Read every value below as a machine-learned estimate of what the stated method would give, not as a calculation or measurement. Some random noise has been added.

Next is Ag on Hf's site next to Sn on Hf's site in HfO2 (Pca21), where surrogate hybrid DFT (HSE06) puts the association energy (positive means attraction) for neutral defects at 0.2 eV.
Applied to antimony substituting for oxygen neighboring tin substituting for gallium (Sb_O–Sn_Ga) in beta-gallia, surrogate hybrid DFT (HSE06) gives the pair binding energy (neutral pair from neutral constituents, positive if bound) as about 1.4 eV.
The table lists the surrogate hybrid DFT (HSE06) Eb (neutral pair from neutral constituents, energy released on pairing) for interstitial O next to interstitial Pt in bixbyite In2O3 (Ia-3) as about 2.1 eV.
The surrogate hybrid DFT (HSE06) value of the binding energy (positive if bound) for neutral defects for Au on In's site next to Ti on In's site in CuAu-I ordered InGaAs2 (P-4m2, an ordered alloy) is 1.1 eV.
In the surrogate hybrid DFT (HSE06) description of Ni on In's site next to Ru on In's site in CuAu-I ordered InGaAs2 (P-4m2, an ordered alloy), the E<sub>b</sub> (neutral defects, positive if bound) is -0.4 eV.
For the binding energy (positive if they attract) (between neutral defects) of a nearest-neighbor Bi(Sb)–O(Sb) pair in GaSb-I, surrogate hybrid DFT (HSE06) yields 0.29 eV.
If surrogate hybrid DFT (HSE06) is used for a pair made of the Fe interstitial and a Cd dopant on a Si site in sinoite (Si2N2O), the resulting binding energy (> 0 is attractive) for neutral defects is 6.2 eV.
The entry for phosphorus on the hafnium site paired with yttrium on the hafnium site in ordered Hf0.5Zr0.5O2 (Pc, No. 7, ordered alloy phase) records the surrogate hybrid DFT (HSE06) binding energy (positive if they attract) (between neutral defects) as 4.8 eV.
Our surrogate hybrid DFT (HSE06) estimate of the association energy (neutral defects, energy released on pairing) for Ti<sub>i</sub>–Sc<sub>i</sub> in h-BN (P6<sub>3</sub>/mmc) is 1.67 eV.
Within the surrogate hybrid DFT (HSE06) approximation, the complex binding energy for neutral defects (isolated defects minus complex) for an Ag interstitial adjacent to a Hf interstitial in 3C-silicon carbide (F-43m) takes the value about 2.2 eV.
